At the ML-r²SCAN+rVV10 level, NaTi3Sb5 (Pm) shows a mass density of 6.09 g/cc.